Predictions of a model fitted to DFT for possibly hypothetical materials.

With ML-DFT (r2SCAN), we obtain for the (112) face of PbS2 [I4/mcm] (from the bulk band edges) a valence band maximum below the vacuum level of 4.3 eV.
With ML-hybrid DFT (HSE06), we obtain for the (112) face of CaPr2Te4 [I-42d] (from the bulk band edges) (remark: 4f levels left out) a valence band maximum below the vacuum level of 5.0 eV.
Calculations on the (001) face of MgNbO3F [C2/m] (from the bulk band edges) with ML-DFT (r2SCAN) yield a valence band maximum below the vacuum level of 7.6 eV.
With ML-DFT (r2SCAN), we obtain for the (001) face of Sr2WO4S [P2_1/c] (from the bulk band edges) a valence band maximum below the vacuum level of 4.9 eV.
With ML-hybrid DFT (HSE06), we obtain for the (110) face of CuO2 [C2/c] (from the bulk band edges) a valence band maximum below the vacuum level of 7.6 eV.
With ML-r2SCAN+U, we obtain for the (2-1-12) face of Sr3Ti3CoPb2O18 [P312] (from the bulk band edges) a valence band maximum below the vacuum level of 6.6 eV.
With ML-DFT (r2SCAN), we obtain for the (100) face of YGa3N4 [I-42m] (from the bulk band edges) a valence band maximum below the vacuum level of 4.5 eV.
With ML-r2SCAN+rVV10, we obtain for the (001) face of CuInAl4Se8 [P-42m] (from the bulk band edges) a valence band maximum below the vacuum level of 5.3 eV.
With ML-DFT (r2SCAN), we obtain for the (311) face of Na3OsN3 [Cmcm] (from the bulk band edges) a valence band maximum below the vacuum level of 3.8 eV.
With ML-hybrid DFT (HSE06), we obtain for the (11-2) face of PrNb2Ni3Sb3S14 [P2_1/c] (from the bulk band edges) (remark: 4f levels left out) a valence band maximum below the vacuum level of 6.0 eV.
Calculations on the (12-3) face of BaCa2O3 [P1] (from the bulk band edges) with ML-hybrid DFT (HSE06) yield a valence band maximum below the vacuum level of 4.1 eV.
Calculations on the (010) surface of BaOs2O6 [P21/m] (from the bulk band edges) with ML-DFT (r2SCAN) yield a valence band maximum below the vacuum level of 4.6 eV.
With ML-hybrid DFT (HSE06), we obtain for the (001) face of FeIn2Se4 [P-42m] (from the bulk band edges) a valence band maximum below the vacuum level of 6.5 eV.
Calculations on the (13-1) surface of PbSn(PO4)2 [C2/c] (from the bulk band edges) with ML-hybrid DFT (HSE06) yield a valence band maximum below the vacuum level of 8.9 eV.
Calculations on the (110) face of Ag2AuPS4 [Fmm2] (from the bulk band edges) with ML-hybrid DFT (HSE06) yield a valence band maximum below the vacuum level of 6.2 eV.
Calculations on the (010) face of Pd(SeS3)2 [P2_1/c] (from the bulk band edges) with ML-DFT (r2SCAN) yield a valence band maximum below the vacuum level of 5.9 eV.